Crystal  Space group  System  Functional  Remark  Result
antimony  R-3m, #166  dilute limit of Sn doping  ML-r2SCAN+rVV10  -  solution energy relative to the elemental solute 0.05 eV
Ca<sub>2</sub>RhPtB<sub>6</sub>  P2<sub>1</sub>/c, #14  -  ML-DFT-r2SCAN  -  bulk modulus B<sub>0</sub> 176 GPa
R-3m Sr<sub>3</sub>V<sub>2</sub>O<sub>8</sub>(01-12)/I4/mmm Na<sub>3</sub>PaF<sub>8</sub>(110)  -  -  ML-r2SCAN+rVV10 with HSE06 band edges  -  band offset VBM(Sr<sub>3</sub>V<sub>2</sub>O<sub>8</sub>) − VBM(Na<sub>3</sub>PaF<sub>8</sub>) 2.47 eV
CuGeAsTe (001)  C2/m, #12  -  an ML model of the study of adsorption in HSE06 (starting from r2SCAN+rVV10's structures)  -  ΔE<sub>ads</sub>(HCOO) at the HSE06 level -0.72 eV
C2/m MnPS<sub>3</sub>(001) with an I4<sub>1</sub>md NbP(103) overlayer  -  -  ML-r2SCAN+rVV10  this method failed a lab check  work of separation (WoS) 0.33 J m-2
NaGe<sub>2</sub>Se<sub>3</sub> (103)  Immm, #71  -  ML-RPBE  -  E<sub>surf</sub> 0.03 J m-2
Ge(001)/NbCo<sub>2</sub>Ga interface  -  -  ML-DFT-r2SCAN  -  specific interfacial energy 1.49 J m-2
YRh<sub>3</sub>Fe<sub>2</sub> (001)  C2/m, #12  -  ML-DFT-r2SCAN  -  workfunction 3.34 eV
junction between NaNbO<sub>3</sub> and NaTaO<sub>3</sub> on Sr<sub>0.5</sub>Ca<sub>0.5</sub>Zr<sub>0.75</sub>Ti<sub>0.25</sub>O<sub>3</sub>(001)  -  -  an ML model of a dielectric-dependent hybrid with spin–orbit coupling  this method failed a lab check  band offset CBM(NaTaO<sub>3</sub>) − CBM(NaNbO<sub>3</sub>) 0.71 eV
Li(110)/La<sub>2</sub>SiO<sub>5</sub>(100) stack  -  -  ML-r2SCAN+rVV10  this method failed a lab check  interfacial cleavage energy 1.06 J m-2
amorphous aluminum tellurium boron oxynitride (Al<sub>0.59</sub>Te<sub>0.34</sub>B<sub>0.07</sub>O<sub>0.852</sub>N<sub>0.545</sub>)  -  -  ML-r2SCAN+rVV10  a learned potential made the glass  formation energy relative to the pure elements -1.79 eV/atom
Ir host with Sb solute at T = 450 K  -  -  ML-DFT-r2SCAN  -  free energy of grain boundary segregation -1.08 eV
YBiAlTe<sub>3</sub>  P-3m1, #164  -  ML-r2SCANh  without LO-TO splitting  highest-frequency Γ mode without LO–TO splitting 366 cm⁻¹
TiNb<sub>2</sub>Te<sub>6</sub>  C2/m, #12  -  ML-vdW-DF3-opt2  -  E<sub>f</sub> -0.53 eV/atom
Tl<sub>4</sub>GaH<sub>2</sub>BrCl<sub>4</sub> (10-3)  C2, #5  -  ML-r2SCAN+rVV10  -  VBM depth below vacuum 6.08 eV
Pbam PbZrO<sub>3</sub>(001)/C2/c SrAl<sub>4</sub>O<sub>7</sub>(110)  -  -  ML-r2SCAN+rVV10 with HSE06 band edges  -  band offset VBM(PbZrO<sub>3</sub>) − VBM(SrAl<sub>4</sub>O<sub>7</sub>) 0.91 eV